# Output of a DFT surrogate for real and hypothetical materials (not first-principles results)

[ML-r2SCAN+rVV10] WO₉Se₂ (P2₁/c): effective mass of holes = 10.7 m₀
[ML-r2SCAN meta-GGA] GaMg₁₁Se₄S₈ (1-10) surface (P1): ionization potential = 4.87 eV
[ML-r2SCAN+rVV10] ZrTh₂Sr₃P₆ (C2/m): E_f = -1.55 eV/atom
[ML-r2SCAN meta-GGA] EuY2Lu3O6F6 (Cmmm): modulus of elasticity in shear = 65 GPa
[ML-r2SCAN with HSE06 band edges] ZrMo₂–InAlP₂ (001) interface (remark: this method failed a lab check): n-type Schottky barrier height = 0.92 eV
[ML-r2SCAN meta-GGA] Mn3Pd3Pt2 (Cmmm): modulus of elasticity in shear = 73 GPa
[ML-r2SCAN+rVV10] H12C5BrN5 (Cm): effective mass of holes = 6.4 m₀
[ML-r2SCAN+rVV10] Hg₂RbCl₅ (Cmcm): E_f = -1.20 eV/atom
[ML-r2SCAN meta-GGA] SnAg₃Ga₃U₃ (I-43d): E_f = -0.19 eV/atom
[ML-r2SCAN meta-GGA] HfSr on amorphous Al2O3 (remark: a learned potential made the glass): work of separation W_sep without relaxation = 2.47 J m⁻²
[ML-HSE06 hybrid DFT] SnBrF (Pnma), Va_F center (remark: further charges may be stable): charge-state transition level (0/−) referenced to the VBM = 2.60 eV
[ML-r2SCAN meta-GGA] Cu2C3N6H6Br2 (P21/m): modulus of elasticity in shear = 9.2 GPa